| compound | space group | system | method | surface energy [J/m²] |
|---|---|---|---|---|
| (1 0 3)-oriented MgBe3S4 surface | I-42m, No. 121 | - | ML-r2SCAN | 0.7 |
| (2 1 -1)-oriented Ca2AgSi surface | P2_1/m, No. 11 | - | ML-PBEsol | 0.8 |
| (10-11)-oriented TiCN2 surface | R-3m, No. 166 | - | ML-r2SCAN | 0.6 |
| CrWSi | I4/mmm | (110) surface | ML-r2SCAN | 2.2 |